Approximate values from a learned model for known or invented materials:

amorphous (WO3)0.564(ZrO2)0.331(Ta2O5)0.105 by ML-r2SCAN meta-GGA (remark: a learned potential made the glass) → low-frequency dielectric constant 13
single-layer WSSe (Se side down)/zinc (10-10) by ML-r²SCAN+rVV10 → ideal work of separation (unrelaxed) 0.4 J m-2
ZrZn2 in contact with 3C-SiC (001) by ML-r²SCAN with HSE06 band edges (remark: this method failed a lab check) → n-SBH 0.4 eV
(PO)(BrOF4) (Pnma) by ML-r²SCAN+rVV10 → estimated electronic band gap 3.1 eV
monolayer PdSe2 on Co(10-10) by ML-r²SCAN+rVV10 → ideal work of separation (unrelaxed) 3.6 J m-2
In3Sn electrode on amorphous silica by ML-r2SCAN meta-GGA (remark: a learned potential made the glass; this method failed a lab check) → Φm,eff 4.0 eV
W2Nb3C4 (C2/m), (001) face by ML-r2SCAN meta-GGA → work function Φ 3.9 eV
NiGeO3 (C2/c) by ML-r2SCAN meta-GGA → high-frequency dielectric constant 4.0
TlAuS3 (Pbcm), Tl vacancy diffusion, ion charge: 3, path: the easiest by ML-r²SCAN on a learned potential's paths → diffusion energy barrier 0.8 eV
Ni3(PO4)2 (C2/c) by ML-r2SCAN meta-GGA → total (electronic + ionic) dielectric constant 7
AgHg2AlO4 (Cm), Li at the Hg position by an ML model of the study of a defect (r²SCAN+rVV10, against HSE06's band edges) (remark: further charges may be stable) → defect formation energy at mid-gap under the most favorable growth conditions 1.2 eV
amorphous In6Te75Se19 by ML-r²SCAN+rVV10 (remark: a learned potential made the glass) → energy of formation from the elements 0.0 eV/atom
Li2B12H12 (P-6m2) by ML-r2SCAN meta-GGA → estimated electronic band gap 6.1 eV
Sr2PrSbO6 (Fm-3m), Ga at an interstitial site, under the most favorable growth conditions for the defect by ML-r²SCAN with HSE06 band edges (remark: further charges may be stable) → formation energy with the Fermi level at midgap 3.2 eV
amorphous (ZrO2)0.544(Al2O3)0.183(HfO2)0.272 by ML-r²SCAN with HSE06's shift (remark: a learned potential made the glass; this method failed a lab check) → estimated optical band gap (Tauc) 5.3 eV
ordered BeSn0.5Si0.5N2 (I-4) by ML-r2SCAN meta-GGA → r2SCAN-calculated ε_inf 5.1